At the ML-r2SCAN+rVV10 level, monoclinic K2 Mn1 Pb3 S6 (C2/m) shows a mean electron effective mass of 1.41 electron masses.